Estimates for ideal, clean interfaces

Compound, Method, Remark, Result
Ti8C5(0001) (R-3m)/GdSb(100) (Fm-3m) junction, surrogate r2SCAN+rVV10, -, separation work 2.82 J/m²
TbMg(111) (Pm-3m)/YScO3(110) (Pnma) junction, surrogate r2SCAN+rVV10, this method failed a lab check: work of separation, separation work 2 J/m²
Fm-3m DyH2(111) on Pm-3m ScAl3(111), surrogate r2SCAN+rVV10, -, separation work 1.59 J/m²
Cmc21 Cs2Se3(110) on R-3m RbYS2(0001), surrogate r2SCAN+rVV10, -, separation work 0.39 J/m²
Ni3Si(111) (Pm-3m)/LiNbO2(0001) (P63/mmc) junction, surrogate r2SCAN+rVV10, this method failed a lab check: work of separation, separation work 1.1 J/m²
Au(111) on Al2O3(01−12) (corundum structure), surrogate r2SCAN+rVV10, this method failed a lab check: a work of adhesion's change between two substrates, ideal work of separation (W_sep) 0.85 J/m²
RuAl(100) (Pm-3m)/Pb(111) (Fm-3m) junction, surrogate r2SCAN+rVV10, -, separation work 3.25 J/m²
Ta2C(0001) (P-3m1)/Fe4N(100) (Pm-3m) junction, surrogate r2SCAN+rVV10, -, separation work 5.3 J/m²
Co2Al9(011) (P21/c)/LiRhO2(0001) (R-3m) junction, surrogate r2SCAN+rVV10, this method failed a lab check: work of separation, separation work 1.3 J/m²
WC(10-10) (P-6m2)/Ni2B(110) (I4/mcm) junction, surrogate r2SCAN+rVV10, -, separation work 5.13 J/m²
P-3m1 HfSe2(0001) on P63/mmc SrCuAs(0001), surrogate r2SCAN+rVV10, -, separation work 0.85 J/m²
I4/mmm Bi2O2Te(103) on P4mm BaTiO3(110), surrogate r2SCAN+rVV10, -, separation work 1.06 J/m²
YGe(010) (Cmcm)/Sr2Sn(001) (Pnma) junction, surrogate r2SCAN+rVV10, this method failed a lab check: work of separation, separation work 1.12 J/m²
Zr3GeO8(101) (I-42m)/ScAlN2(100) (Pmc21) [wurtzite (11-20)] junction, surrogate r2SCAN+rVV10, -, separation work 2.06 J/m²
SrSiO3(11-1) (C2/c)/Se(10-10) (P3121) junction, surrogate r2SCAN+rVV10, -, separation work 0.26 J/m²
PrHg(100) (Pm-3m)/Gd3BiO3(100) (C2/m) junction, surrogate r2SCAN+rVV10, this method failed a lab check: work of separation, separation work 2.08 J/m²
LaMg3(111) (Fm-3m)/In6WO12(0001) (R-3) junction, surrogate r2SCAN+rVV10, this method failed a lab check: work of separation, separation work 2.52 J/m²
Ba2PCl(10-14) (R-3m)/AgI(100) (F-43m) junction, surrogate r2SCAN+rVV10, -, separation work 0.72 J/m²
GaAs(111)B (F-43m)/ThOS(001) (P4/nmm) junction, surrogate r2SCAN+rVV10, -, separation work 0.52 J/m²
P4/nmm LaSF(101) on F-43m GaAs(100), surrogate r2SCAN+rVV10, -, separation work 0.95 J/m²
Ti5Si3(10-10) (P63/mcm)/AgYTe2(001) (P-421m) junction, surrogate r2SCAN+rVV10, this method failed a lab check: work of separation, separation work 1.65 J/m²
ScSb(100) (Fm-3m)/ThOS(001) (P4/nmm) junction, surrogate r2SCAN+rVV10, this method failed a lab check: work of separation, separation work 1.14 J/m²
W(110) (Pm-3n)/In2O3(110) (Ia-3) junction, surrogate r2SCAN+rVV10, this method failed a lab check: work of separation, separation work 3.37 J/m²
CoB(001) (Pnma)/Nb2C(201) (Pnma) junction, surrogate r2SCAN+rVV10, -, separation work 4.72 J/m²
Mo3Si(100) (Pm-3n)/Co(10-10) (P63/mmc) junction, surrogate r2SCAN+rVV10, -, separation work 4.04 J/m²
P63/mmc Ti2AlN(10-10) on Fd-3m TiW(100) [bcc (100)], surrogate r2SCAN+rVV10, -, separation work 2.35 J/m²
PtAl(110) (P213)/Nb4O5(100) (P42/nmc) junction, surrogate r2SCAN+rVV10, -, separation work 4.12 J/m²
LaAsTe(001) (Pnma)/ZnS(10-10) (P63mc) junction, surrogate r2SCAN+rVV10, -, separation work 0.73 J/m²
YSb(100) (Fm-3m)/HfGeO4(001) (I41/a) junction, surrogate r2SCAN+rVV10, this method failed a lab check: work of separation, separation work 0.78 J/m²
Li(110) in contact with OsB2(110), surrogate r2SCAN+rVV10, "this method has passed no lab check, and failed one on pairs that react", ideal work of separation (W_sep) 2.7 J/m²
HfB2(10-11) (P6/mmm)/P2O5(100) (Pnma) junction, surrogate r2SCAN+rVV10, this method failed a lab check: work of separation, separation work 0.66 J/m²
I41md NbP(001) on Pnma MoO3(100), surrogate r2SCAN+rVV10, this method failed a lab check: work of separation, separation work 2.55 J/m²